| Formula | Method | Remark | Unrelaxed W<sub>ad</sub> [J/m2] |
|---|---|---|---|
| amorphous HfO<sub>2</sub> covered by crystalline V<sub>3</sub>Al, interfacial oxygen 7 nm⁻² | ML-r²SCAN | a learned potential made the glass | 2.59 |